Estimates for ideal, clean interfaces

Calculations on W<sub>2</sub>C(010)/Ti<sub>2</sub>O(10-10) with ML-predicted r2SCAN+rVV10 yield a work of interfacial separation of 5.5 J/m2.

Calculations on the Al-terminated Ti<sub>3</sub>AlC<sub>2</sub>(0001)/TiAl(101) interface with ML-predicted r2SCAN+rVV10 (remark: this method has passed no lab check, and failed one on pairs that react) yield a work of separation (WoS) of 3.2 J/m2.

With ML-predicted r2SCAN+rVV10, we obtain for TiTc(100)/MoB(001) a work of interfacial separation of 5.9 J/m2.

Calculations on the NiSi<sub>2</sub>(111)/TiN(001) interface with ML-predicted r2SCAN+rVV10 (remark: this method has passed no lab check, and failed one on pairs that react) yield a work of separation (WoS) of 1.7 J/m2.

With ML-predicted r2SCAN+rVV10, we obtain for PrMg<sub>2</sub>(111)/AlN(0001)A (remark: this method failed a lab check: work of separation) a work of interfacial separation of 3.2 J/m2.

Calculations on RuSe<sub>2</sub>(100)/Cu<sub>2</sub>CdSiTe<sub>4</sub>(001) with ML-predicted r2SCAN+rVV10 yield a work of interfacial separation of 1 J/m2.

With ML-predicted r2SCAN+rVV10, we obtain for CsCl(110)/BaAu<sub>2</sub>O<sub>4</sub>(110) a work of interfacial separation of 0.3 J/m2.

With ML-predicted r2SCAN+rVV10, we obtain for K(110) on LiNbO3(11−20) (lithium niobate structure) (remark: this method failed a lab check: a work of adhesion's change between two substrates) a work of separation (WoS) of 0.9 J/m2.

Calculations on P-3m1 ZrTe2(0001) on I4/mcm Ta5Ge3(110) with ML-predicted r2SCAN+rVV10 yield a work of interfacial separation of 1.5 J/m2.

Calculations on In<sub>2</sub>S<sub>3</sub>(001)/Si(100) with ML-predicted r2SCAN+rVV10 yield a work of interfacial separation of 1.2 J/m2.

Calculations on P63/mmc PtSn(10-10) on P-4m2 InGaP2(100) [zincblende (110)] with ML-predicted r2SCAN+rVV10 (remark: this method failed a lab check: work of separation) yield a work of interfacial separation of 1.7 J/m2.

Calculations on Pm-3n Mo3Si(100) on C2/m Nb2Se(001) with ML-predicted r2SCAN+rVV10 yield a work of interfacial separation of 2.2 J/m2.

With ML-predicted r2SCAN+rVV10, we obtain for Nb<sub>2</sub>AlC(0001)/hexagonal GaN(10-10) (remark: this method failed a lab check: work of separation) a work of interfacial separation of 3.8 J/m2.

Calculations on FeSe<sub>2</sub>(001)/Ba<sub>3</sub>P<sub>2</sub>O<sub>8</sub>(0001) with ML-predicted r2SCAN+rVV10 yield a work of interfacial separation of 0.4 J/m2.

With ML-predicted r2SCAN+rVV10, we obtain for ScNi<sub>2</sub>(110)/ZrGeTe<sub>4</sub>(010) (remark: this method failed a lab check: work of separation) a work of interfacial separation of 1.8 J/m2.

With ML-predicted r2SCAN+rVV10, we obtain for Mo<sub>2</sub>N(101)/Ni<sub>3</sub>P(110) a work of interfacial separation of 4.1 J/m2.

With ML-predicted r2SCAN+rVV10, we obtain for Hf<sub>2</sub>Ge(112)/HoHg(111) a work of interfacial separation of 3.1 J/m2.

With ML-predicted r2SCAN+rVV10, we obtain for ZrSi<sub>2</sub>(001)/Bi<sub>3</sub>Se<sub>4</sub>(0001) a work of interfacial separation of 1.1 J/m2.

Calculations on ZrNi<sub>3</sub>(10-10)/V<sub>2</sub>AlC(0001) with ML-predicted r2SCAN+rVV10 yield a work of interfacial separation of 5.3 J/m2.

Calculations on C2/m TaTe2(20-1) on R-3m Bi2Te2Se(0001) with ML-predicted r2SCAN+rVV10 (remark: this method failed a lab check: work of separation) yield a work of interfacial separation of 0.3 J/m2.

With ML-predicted r2SCAN+rVV10, we obtain for TmMg(100)/TaBO<sub>4</sub>(110) (remark: this method failed a lab check: work of separation) a work of interfacial separation of 2.4 J/m2.

Calculations on NiGe(001)/VB(111) with ML-predicted r2SCAN+rVV10 yield a work of interfacial separation of 3.3 J/m2.

Calculations on Pnnm RuAs2(010) on F-43m GaAs(111)A with ML-predicted r2SCAN+rVV10 yield a work of interfacial separation of 1.3 J/m2.

Calculations on the Li<sub>2</sub>O(110)/Na(110) interface with ML-predicted r2SCAN+rVV10 (remark: this method failed a lab check: a work of adhesion's change between two substrates) yield a work of separation (WoS) of 0.4 J/m2.